{"compound": "SrLa2TiN4", "space_group": "Cmcm", "method": "ML-r2SCAN", "effective hole mass [m₀]": 1.6}
{"compound": "Cd4FeO8 (cadmium iron oxide)", "space_group": "#8", "method": "ML-r2SCAN+U", "effective hole mass [m₀]": 2.8}
{"compound": "Ba2MgCu2GeO6", "space_group": "P4/mmm", "method": "ML-r2SCAN", "effective hole mass [m₀]": 1.9}
{"compound": "Gd4OCl5", "space_group": "#12", "method": "ML-r2SCAN", "effective hole mass [m₀]": 3.0}
{"compound": "Sr4Mg4CuP4O19", "space_group": "#12", "system": "carriers: holes", "method": "ML-HSE06 with spin-orbit coupling where it matters, averaged at 300 K, over all directions", "average hole effective mass (HSE06) [m₀]": 12}
{"compound": "PH15C13Cl3O2", "space_group": "#2", "method": "ML-r2SCAN+rVV10", "effective hole mass [m₀]": 9}
{"compound": "Pd2SnS12", "space_group": "C2/c", "method": "ML-r2SCAN+rVV10", "effective hole mass [m₀]": 2.0}
{"compound": "ScAlTeO6", "space_group": "#4", "method": "ML-r2SCAN+rVV10", "effective hole mass [m₀]": 3}
{"compound": "Na2Ga2SnTeI12", "space_group": "#2", "method": "ML-r2SCAN+rVV10", "effective hole mass [m₀]": 3}
{"compound": "LaPdNbO6 (lanthanum palladium niobium oxide)", "space_group": "#149", "method": "ML-r2SCAN", "effective hole mass [m₀]": 3.2}
{"compound": "CuInSn3S8 (copper indium tin sulfide)", "space_group": "#160", "method": "ML-r2SCAN+rVV10", "effective hole mass [m₀]": 1.5}
{"compound": "NdGa3(BO3)4", "space_group": "R3", "method": "ML-r2SCAN+rVV10", "effective hole mass [m₀]": 6}
{"compound": "C10H10ClFN2OS", "space_group": "#2", "system": "carriers: holes", "method": "ML-HSE06 with spin-orbit coupling where it matters, averaged at 300 K, over all directions", "average hole effective mass (HSE06) [m₀]": 9}
{"compound": "Rb2(B3)I", "space_group": "P4/mbm", "method": "ML-r2SCAN+rVV10", "effective hole mass [m₀]": 1.1}
{"compound": "Gd3Si2S8Br", "space_group": "#15", "method": "ML-r2SCAN", "effective hole mass [m₀]": 2.4}
{"compound": "P10H13BrN2O4", "space_group": "P21", "method": "ML-r2SCAN+rVV10", "effective hole mass [m₀]": 5}
{"compound": "NiGaMo2O8 (nickel gallium molybdenum oxide)", "space_group": "#4", "method": "ML-r2SCAN+U", "effective hole mass [m₀]": 10}
{"compound": "SrAl2ThO6", "space_group": "Fm-3m", "method": "ML-r2SCAN+U", "effective hole mass [m₀]": 1.6}
{"compound": "KCuSc2S4 (potassium copper scandium sulfide)", "space_group": "#63", "method": "ML-r2SCAN", "effective hole mass [m₀]": 0.8}
{"compound": "Na5Ca2Tl8Sb3Cl30", "space_group": "#148", "method": "ML-r2SCAN+rVV10", "effective hole mass [m₀]": 6}
{"compound": "Cs3Ba2PaSe6", "space_group": "C2/m", "method": "ML-r2SCAN+rVV10", "effective hole mass [m₀]": 2.6}
{"compound": "SeF2", "space_group": "#136", "method": "ML-r2SCAN+U", "effective hole mass [m₀]": 1.1}
{"compound": "Na3AlZn3Bi2F18", "space_group": "#7", "method": "ML-r2SCAN", "effective hole mass [m₀]": 4}
{"compound": "Sn13H15C5S3O4", "space_group": "P21/c", "method": "ML-r2SCAN+rVV10", "effective hole mass [m₀]": 1.9}